Estimates from a network trained on simulations:

[ML-G0W0 with spin-orbit coupling] rhombohedral CaAl2Sb2O7 in R32, No. 155: predicted band gap = 5.42 eV
[ML-HSE06] monoclinic CrBi4Mo3Cl4O16 in C2/m, No. 12: predicted band gap = 2.66 eV
[ML-HSE06] monoclinic RbTlGeS3 in C2/m, No. 12: predicted band gap = 2.68 eV
[ML-G0W0 with spin-orbit coupling] triclinic W7Po10Te12 in P1, No. 1: predicted band gap = 0.76 eV
[ML-DD-r2SCANH with spin-orbit coupling] tetragonal phosphorus trioxide (P2O3) in P41212, No. 92: predicted band gap = 6.17 eV
[ML-HSE06] triclinic Ca3Mg3Zn2O8 in P1, No. 1: predicted band gap = 4.37 eV
[ML-HSE06] monoclinic C9H14O6 in P21, No. 4: predicted band gap = 6.43 eV
[ML-HSE06] Sc4AlZnP2 in I4mm: predicted band gap = 0.00 eV
[ML-HSE06] CdC2O4·3H2O in P-1: predicted band gap = 5.40 eV
[ML-HSE06] rhombohedral Ba2Sc4Si4H2O15 in R3, No. 146: predicted band gap = 5.87 eV
[ML-HSE06] monoclinic Sc2CuTiO6 in P21/m, No. 11: predicted band gap = 3.28 eV
[ML-HSE06] orthorhombic CsCu2NbTe4 in Pna21, No. 33: predicted band gap = 1.63 eV
[ML-HSE06] monoclinic Rb2MgSc2S6 in C2/m, No. 12: predicted band gap = 2.32 eV
[ML-HSE06] monoclinic Rb5BrCl4 in C2/m, No. 12: predicted band gap = 5.85 eV
[ML-HSE06] orthorhombic TbLaO3 in Imma, No. 74 (remark: 4f levels left out): predicted band gap = 5.35 eV
[ML-HSE06] monoclinic WRh4Ir2Pt2 in C2/m, No. 12: predicted band gap = 0.00 eV
[ML-HSE06] rhombohedral Mg8CaP6 in R-3, No. 148: predicted band gap = 1.99 eV
[ML-G0W0 with spin-orbit coupling] orthorhombic PbSnPd2 in Pmc21, No. 26: predicted band gap = 0.57 eV
[ML-HSE06] tetragonal TlRh2F11 in I4/mcm, No. 140: predicted band gap = 1.56 eV
[ML-HSE06] trigonal Cs8Te3Pb8O9 in P31, No. 144: predicted band gap = 1.97 eV
[ML-HSE06] monoclinic Co6(P3O10)(P2O7)2 in P21/m, No. 11: predicted band gap = 0.77 eV
[ML-HSE06] YW2O6N in Pa-3: predicted band gap = 5.02 eV
[ML-DD-RSH-CAM with spin-orbit coupling] GaNb3N6 in Pna21: predicted band gap = 2.07 eV
[ML-evGW0] monoclinic strontium metaborate (SrB2O4) in P21/c, No. 14: predicted band gap = 10.16 eV
[ML-HSE06] KU2(PO4)3 in P21/c: predicted band gap = 3.20 eV
[ML-HSE06] TiSb3O7 in P21: predicted band gap = 2.40 eV
[ML-HSE06] trigonal CsYHf2O6 in P-31m, No. 162: predicted band gap = 5.93 eV
[ML-HSE06] hexagonal Mg2V3CrTe10 in P-6m2, No. 187: predicted band gap = 0.00 eV
[ML-HSE06] trigonal FeAl2Sb3 in P3m1, No. 156: predicted band gap = 0.41 eV
[ML-DD-r2SCANH with spin-orbit coupling] trigonal Mg2ZnN2 in P3m1, No. 156: predicted band gap = 2.10 eV
[ML-HSE06] Mg6Cd2O in Fm-3m: predicted band gap = 0.00 eV
[ML-HSE06] monoclinic RbBi4Se7 in C2/m, No. 12: predicted band gap = 1.06 eV